Approximate values: calculated results with some random noise added.

For F migration by the vacancy mechanism in SnO2 (P42/mnm, rutile, on O's site, paired with a vacancy of O, charge +3) (remark: The guest and the vacancy have formal charges of one sign, so they may repel, and be kept together only by the definition), we find the approximate HSE06 top of the highest hop in which the guest moves to be about 1.15 eV.
With the approximate r2SCAN functional, the top of the highest hop in which the guest moves for vacancy-mediated magnesium diffusion on the gallium sublattice in β-gallia (-4 charge state) (remark: The guest and the vacancy have formal charges of one sign, so they may repel, and be kept together only by the definition) works out to about 1.3 eV.
For reference, the approximate HSE06 top of the highest hop in which the guest moves for vacancy-mediated boron diffusion on the aluminum sublattice in wurtzite aluminum nitride (-3 charge state) is 1.17 eV.
Going by approximate r2SCAN, the top of the highest hop in which the guest moves for As migration by the vacancy mechanism in TaN (P-6m2, WC-type, on N's site, paired with a vacancy of N) should be about 4.00 eV.
The approximate HSE06 functional places the top of the highest hop in which the guest moves for C migration by the vacancy mechanism in HfSiO4 (I41/amd, zircon-type, on O's site, paired with a vacancy of O, charge -2) (remark: At the highest saddle the closed shell isn't the lowest electronic state) at about 3.7 eV.
Note on vacancy-mediated fluorine diffusion on the oxygen sublattice in polar orthorhombic hafnium dioxide (+1 charge state) (remark: At the highest saddle the closed shell isn't the lowest electronic state; If the spin changes on the way, to 2 unpaired electrons, the barrier in r2SCAN could be as low as 2.42 eV; If the spin changes on the way, to 2 unpaired electrons, the barrier in HSE06 could be as low as 2.57 eV; In r2SCAN, in the smaller cell, this record's own spin lies at only 1.73 eV at the highest saddle of the path with 2 unpaired electrons): top of the highest hop in which the guest moves with approximate HSE06 is 2.78 eV.
Estimated top of the highest hop in which the guest moves for vacancy-mediated hafnium diffusion on the gallium sublattice in zinc-blende gallium antimonide (-2 charge state) (remark: At the lowest form or the saddle a carrier is only weakly bound, and spreads over much of the supercell) (approximate r2SCAN): about 1.42 eV.
This section concerns vacancy-mediated germanium diffusion on the zirconium sublattice in monoclinic zirconium oxide (-4 charge state), whose top of the highest hop in which the guest moves in approximate r2SCAN is about 2.12 eV.
The approximate HSE06 result for the top of the highest hop in which the guest moves of vacancy-mediated nitrogen diffusion on the carbon sublattice in 3C-silicon carbide (+1 charge state) is about 4.1 eV.
Using approximate r2SCAN, we find that the top of the highest hop in which the guest moves for vacancy-mediated tin diffusion on the silver sublattice in fcc elemental silver is about 1.24 eV.
